Values estimated by a neural network for possibly hypothetical materials.

At the ML-DFT-HSE06 level, Ti2NbC in R-3m shows an estimated energy band gap of 0.00 eV.
According to ML-DFT-HSE06, LiMgCd₃InO₆ in C2 has an estimated energy band gap of 2.28 eV.
According to ML-DFT-HSE06, Mg₆Sn₂Sb in I4/mcm has an estimated energy band gap of 0.00 eV.
According to ML-PBE0, BaCu₇Au₈F₃₂ in I422 has an estimated energy band gap of 0.18 eV.
At the ML-DFT-HSE06 level, HoIrCu4P3 in Pnma (remark: 4f levels left out) shows an estimated energy band gap of 0.00 eV.
At the ML-DFT-HSE06 level, Na₂BiSbSe₄ in P2₁/c shows an estimated energy band gap of 1.47 eV.
According to ML-DFT-HSE06, TiMoTeSeS₂ in P3̄m1 has an estimated energy band gap of 0.00 eV.
At the ML-DFT-HSE06 level, Y3SI3O2 in P1 shows an estimated energy band gap of 3.67 eV.
At the ML-DD-RSH-CAM with spin-orbit coupling level, SrMg₃Zn₂Si₂S₁₀ in Pbca shows an estimated energy band gap of 4.90 eV.
According to ML-DFT-HSE06, Sc6IrZnO in F-43m has an estimated energy band gap of 0.00 eV.
According to ML-DFT-HSE06, Zn₅TeS₄ in I4̄ has an estimated energy band gap of 2.86 eV.
At the ML-DFT-HSE06 level, Ni₄Nb₂O₉ in P3c1 shows an estimated energy band gap of 3.94 eV.
According to ML-DFT-HSE06, CaY₂IrO₆ in P2₁/c has an estimated energy band gap of 1.66 eV.
According to ML-DFT-HSE06, Ca2SiSe2Te2 in P21/m has an estimated energy band gap of 1.85 eV.
According to ML-HSE06+D3, YAlSnPt in I4/m has an estimated energy band gap of 0.00 eV.
According to ML-DFT-HSE06, Na₄Al₃Ge₃O₁₂(OCN) in Ccc2 has an estimated energy band gap of 5.27 eV.
At the ML-DFT-HSE06 level, Ba3NbAs3O in Pnma shows an estimated energy band gap of 1.63 eV.
According to ML-DFT-HSE06, CaTl₂Ag₁₂Sb₃Te₇ in R3̄m has an estimated energy band gap of 0.00 eV.
According to ML-DFT-HSE06, SrCa₃N₂Cl₂ in Pm has an estimated energy band gap of 3.22 eV.
According to ML-DFT-HSE06, Co₂SiTe in P4̄m2 has an estimated energy band gap of 0.00 eV.
According to ML-DFT-HSE06, NaIn2CrF6 in Fm-3m has an estimated energy band gap of 3.90 eV.
According to ML-HSE06+D3, Ba6SrSi12Ni2 in P42/mnm has an estimated energy band gap of 0.08 eV.
According to ML-DFT-HSE06, zirconium monoxide (ZrO) in P6̄m2 has an estimated energy band gap of 0.00 eV.
According to ML-DFT-HSE06, C16H15 in P-1 has an estimated energy band gap of 3.22 eV.
At the ML-DFT-HSE06 level, Rb₃UF₇ in Cm shows an estimated energy band gap of 3.64 eV.
According to ML-DFT-HSE06, Mg₂BiInTe₅ in Cmc2₁ has an estimated energy band gap of 1.58 eV.
According to ML-DFT-HSE06, Tl₂U₂SnSe₆ in C2/m has an estimated energy band gap of 1.40 eV.
According to ML-GW (G0W0@HSE06), Cu₂CdSiSe₂S₂ in C2 has an estimated energy band gap of 1.92 eV.
At the ML-DFT-HSE06 level, Zr₅TiIr₆Rh₄ in P4/mmm shows an estimated energy band gap of 0.00 eV.
At the ML-DFT-HSE06 level, BeGa₂Te₄ in I4̄ shows an estimated energy band gap of 1.60 eV.
According to ML-G0W0 with spin-orbit coupling, cesium dimolybdate (Cs₂Mo₂O₇) in P1̄ has an estimated energy band gap of 6.73 eV.
According to ML-DFT-HSE06, ZrSnTe₃ in Pnma has an estimated energy band gap of 0.57 eV.